| Compound | Space group | Method | Valence band maximum below the vacuum level [eV] |
|---|---|---|---|
| monoclinic NaMg2(BF4)F4 (001) | C2/m | ML-r²SCAN | 8.3 |